Machine-learning estimates:

Calculations on In2ScAsTe3 (Cm) with ML-r²SCAN+rVV10 and r²SCAN yield a largest longitudinal piezoelectric modulus d of 5.9 pC/N.
Calculations on VAg4Sb12Pt4Rh3 (P2/m) with ML-r²SCAN+rVV10 yield an ε2 at 1.5 eV excluding the intraband (Drude) term of 28.3.